- W3Ni on amorphous HfSiO4: ML-r2SCAN meta-GGA (remark: a learned potential made the glass) unrelaxed work of separation 1.59 J m-2
- AgMg (110)/corundum-structured Al2O3 (11−20): ML-r2SCAN+rVV10 with HSE06 band edges n-SBH 2.78 eV
- Rb2SrU2O7 (space group I4/mmm): ML-r2SCAN meta-GGA optical permittivity ε_opt 3.92
- Ba2Zr5O9 (space group P4/mmm): ML-r2SCAN+rVV10 bulk elastic modulus 179 GPa
- amorphous Se40S60: ML-r2SCAN with HSE06's shift (remark: a learned potential made the glass; this method failed a lab check) estimated Tauc gap 1.97 eV
- Zn2NiSeO6 (space group R3): ML-r2SCAN+U estimated energy gap 1.82 eV
- Al7BN8 (space group Cm), Ga on N's site, in the growth that favours it most: ML-r2SCAN with HSE06 band edges (remark: further charges may be stable) defect formation energy E^f for a mid-gap Fermi level 4.72 eV
- TiMn3Si2 (space group P6/mmm), (20-21) slab: ML-r2SCAN meta-GGA ΔE_O* (r2SCAN) -2.07 eV